Approximate values: calculated results with some random noise added.

The approximate DFT (r2SCAN) number for the energy of the highest-lying transition state in which the impurity atom moves of vacancy-assisted diffusion of substitutional nitrogen on oxygen sites in hafnium oxide (P2$_{1}$/c, monoclinic, singly positive) is 2.2 eV.
Our approximate hybrid DFT (HSE06) estimate of the energy of the highest-lying transition state in which the impurity atom moves for vacancy-assisted diffusion of substitutional tungsten on hafnium sites in hafnium oxide (P2$_{1}$/c, monoclinic, doubly negative) (remark: The r2SCAN search in the smaller supercell gave a path whose top lies 0.2 eV above this path's highest saddle in that same cell) is about 3.07 eV.
We consider vacancy-assisted diffusion of substitutional silicon on titanium sites in titanium (P6$_{3}$/mmc, hcp), for which the approximate DFT (r2SCAN) energy of the highest-lying transition state in which the impurity atom moves is about 1.04 eV.
According to approximate hybrid DFT (HSE06), the energy of the highest-lying transition state in which the impurity atom moves for Be migration by the vacancy mechanism in ZnTe (F-43m, zinc-blende, on Zn's site, paired with a vacancy of Zn, charge -2) equals 2.35 eV.
[approximate DFT (r2SCAN)] The energy of the highest-lying transition state in which the impurity atom moves for vacancy-assisted diffusion of substitutional chromium on aluminum sites in aluminum (remark: The lowest form has the vacancy as far from the guest as the definition allows, so they may repel, and be kept together only by the definition) is 1.39 eV.
At the approximate hybrid DFT (HSE06) level, the energy of the highest-lying transition state in which the impurity atom moves for vacancy-assisted diffusion of substitutional tin on titanium sites in titanium dioxide (P4$_{2}$/mnm, rutile, net charge -4) is 2.25 eV.
Q: What is the approximate DFT (r2SCAN) energy of the highest-lying transition state in which the impurity atom moves for N migration by the vacancy mechanism in SrTiO3 (I4/mcm, tetragonal, on O's site, paired with a vacancy of O, charge +1) (remark: The test that the top is a first-order saddle didn't settle)? A: 1.47 eV.
The energy of the highest-lying transition state in which the impurity atom moves that approximate hybrid DFT (HSE06) assigns to vacancy-assisted diffusion of substitutional phosphorus on germanium sites in germanium (singly negative) (remark: At the lowest form or the saddle a carrier is only weakly bound, and spreads over much of the supercell) is about 1.24 eV.
The value we adopt for the approximate DFT (r2SCAN) energy of the highest-lying transition state in which the impurity atom moves of vacancy-assisted diffusion of substitutional manganese on nickel sites in nickel is about 0.50 eV.
Property: energy of the highest-lying transition state in which the impurity atom moves; system: vacancy-assisted diffusion of substitutional indium on zirconium sites in zirconia (P2$_{1}$/c, monoclinic, net charge -5) (remark: The guest and the vacancy have formal charges of one sign, so they may repel, and be kept together only by the definition); approximate DFT (r2SCAN) value: about 1.77 eV.
We consider vacancy-assisted diffusion of substitutional silicon on tantalum sites in tantalum (Im$\bar{3}$m, bcc), for which the approximate DFT (r2SCAN) energy of the highest-lying transition state in which the impurity atom moves is about 0.6 eV.
Going by approximate DFT (r2SCAN), the energy of the highest-lying transition state in which the impurity atom moves for vacancy-assisted diffusion of substitutional sulfur on silicon sites in silicon carbide (F$\bar{4}$3m, 3C, net charge 0, unpaired electrons: 2) should be 1.90 eV.
Approximate DFT (r2SCAN) | vacancy-assisted diffusion of substitutional tantalum on gold sites in gold | energy of the highest-lying transition state in which the impurity atom moves | 1.72 eV
When Sn migration by the vacancy mechanism in GaSb (F-43m, zinc-blende, on Ga's site, paired with a vacancy of Ga, charge -2) is treated with approximate hybrid DFT (HSE06), the energy of the highest-lying transition state in which the impurity atom moves is about 1.80 eV.
If you need the energy of the highest-lying transition state in which the impurity atom moves for vacancy-assisted diffusion of substitutional germanium on silicon sites in titanium disilicide (Fddd, C54), approximate DFT (r2SCAN) gives about 0.29 eV.
Approximate DFT (r2SCAN) energy of the highest-lying transition state in which the impurity atom moves for vacancy-assisted diffusion of substitutional nitrogen on oxygen sites in alumina (C2/m, θ-phase, singly positive): 2.52 eV.
If approximate hybrid DFT (HSE06) is used for vacancy-assisted diffusion of substitutional niobium on tin sites in tin dioxide (P4$_{2}$/mnm, rutile, triply negative), the resulting energy of the highest-lying transition state in which the impurity atom moves is 2.97 eV.
If you need the energy of the highest-lying transition state in which the impurity atom moves for vacancy-assisted diffusion of substitutional chlorine on oxygen sites in alumina (C2/m, θ-phase, triply positive), approximate DFT (r2SCAN) gives 1.75 eV.
